Calculated results with some random noise added

compound	symmetry	case	theory	E$_{b}$ (positive means attraction) for (Zr$_{Hf}$–V$_{O}$)[2−] from Zr$_{Hf}$[0] + V$_{O}$[2−] [eV]
orthorhombic HfO$_{2}$	Pca2$_{1}$	Zr substituting for Hf adjacent to an O vacancy	approximate HSE06	0.33